A fitted model's guesses for materials that may not exist.

Compound, Space group, System, Functional, Result
RaUO4, Pbcm, -, ML-r2SCAN shifted to the HSE06 gap, refractive index n (λ = 589 nm) 2.05
Hf2VAl3, P6_3/mmc, -, ML-r²SCAN, longitudinal acoustic velocity 5.70 km/s
Al(111) on ScN(001) (rock salt structure), -, -, ML-r2SCAN+rVV10, film–substrate separation 2.37 angstrom
BaNi2In5, Immm, -, ML-r²SCAN, hydrostatic bulk modulus 59 GPa
AgCd2InS4, I-42m, "(001) surface, from the bulk band edges", ML-HSE06, electron affinity (EA) 4.24 eV
Ta2Ru3Sn2, R3m, -, ML-r²SCAN, SOC-corrected cohesive energy 6.01 eV/atom
CoCu6Pd2Pt5, P-1, -, ML-r²SCAN, degree of spin polarization of the current 35 %
Fddd RuGa2(001) on P-3m1 CaO2H2(0001), -, -, ML-r2SCAN+rVV10 with HSE06 band edges, conduction band lineup (RuGa2 measured from CaO2H2) -2.38 eV
CaYCu3, Cmcm, -, ML-r²SCAN, density of states at the Fermi level 0.601 per eV per atom
Ce2Fe3MgB12, Pmm2, -, ML-r²SCAN, E_coh per atom 5.92 eV/atom
Ba3Zn2Ag5P5, P-1, -, ML-r²SCAN, optical anisotropy Δn 0.258
La8Te4P3S, R-3m, -, ML-r²SCAN, energy of the lowest-lying plasmon 3.9 eV
CrIn2F6, C2/c, -, ML-r2SCAN+U+rVV10, TMF 4.3 K
Ti3Rh2Pt2, C2/m, -, ML-r²SCAN, reflection dip wavelength λ_dip 575 nm
Sr6DyAl(PmO3)6, R-3, at 300 K, ML-r²SCAN, percent of lattice heat conduction due to interband phonon tunneling 29.7
LaGdO3, P2_1/m, at 300 K, ML-r²SCAN, phonon frequency at which cumulative κ_lat reaches 90% of the total 145 cm-1